Estimated by a model fitted to DFT

trigonal TiSe2 (0001)/orthorhombic Ru2Si (010) by ML-predicted r2SCAN+rVV10 -> work of separation 1.33 J/m²
Pm-3m PrCd(100) on I4/mcm Cr5B3(112) by ML-predicted r2SCAN+rVV10 -> work of separation 3.59 J/m²